Output of a DFT surrogate for known or invented materials.

| crystal | space group | method | phonon contribution to the Helmholtz free energy (T = 1000 K) [meV/atom] |
|---|---|---|---|
| Cu2VO7Ta | Cm | ML-r2SCAN+U | -228 |
| plutonium tin molybdenum oxide (Pu7Sn2Mo8O36) | P4122 | ML-r2SCAN+U | -232 |